These calculated values have been blurred a little, so none is exact.

For a Σ27(115) grain boundary in Cu with C in hole 1 and S for its roomy atom and its tight atom taken out, the segregation energy normalised per defect expected from approximate r2SCAN is about -0.8 eV.
In the approximate r2SCAN (VASP, on a learned potential's structure, cutoff ev: 450, mesh ang: 45, semicore: True) description of a Mo Σ3(111) grain boundary with a vacancy at the tight site, the segregation energy normalised per defect is about -3.3 eV.
Q: What is the approximate r2SCAN (Ansatz, on a learned potential's structure, mesh ang: 32) segregation energy normalised per defect for a (112̄4) grain boundary in ruthenium doped interstitially with carbon at position 2? A: -1.47 eV.
The short answer is that the approximate r2SCAN (Ansatz, on a learned potential's structure, mesh ang: 32) segregation energy normalised per defect for a (101̄1) grain boundary in ruthenium doped interstitially with carbon at position 2 is about -0.64 eV.
The predicted segregation energy normalised per defect for the F-doped Rh Σ9(221) grain boundary (F replacing Rh at the open site), using approximate r2SCAN, is -2.3 eV.
The approximate r2SCAN data give the segregation energy normalised per defect for the Σ3(111) grain boundary of rhodium with solute P in interstice 1 as -0.44 eV.
We consider the Cu Σ9(114) GB with interstitial O at site 1, for which the approximate r2SCAN segregation energy normalised per defect is -0.48 eV.
Result for a Σ = 19 (116) tungsten grain boundary with a substitutional chlorine solute on the expanded site, approximate r2SCAN (Ansatz, on a learned potential's structure, mesh ang: 32) level, segregation energy normalised per defect: about -2.94 eV.
Approximate HSE06 (Ansatz, on a learned potential's structure, mesh ang: 32) | the C-doped Mo Σ13(320) grain boundary (configuration 2, dopants at both interstitial sites 1 and 2) | segregation energy normalised per defect | -2.52 eV
The entry for a Σ3 (112) twin boundary in tungsten with silicon replacing the host atom at the crowded site records the approximate r2SCAN (VASP, on a learned potential's structure, cutoff ev: 450, mesh ang: 32, semicore: True) segregation energy normalised per defect as about -0.26 eV.
Density functional theory with approximate r2SCAN puts the segregation energy normalised per defect for a Σ5(210) boundary in Rh with co-segregated B (interstitial position 1) and Si (open substitutional position) at -1.0 eV.
Here the segregation energy normalised per defect for a Σ9(221) Mo grain boundary with the atom at the expanded site removed is given by approximate HSE06 (Ansatz, on a learned potential's structure, mesh ang: 24) as -0.41 eV.
